Estimated by a model fitted to DFT

crystal, functional, work of interfacial separation [J m⁻²]
Pnma Ba3GeO(010) on I41/a SrWO4(001), surrogate r2SCAN+rVV10, 0.85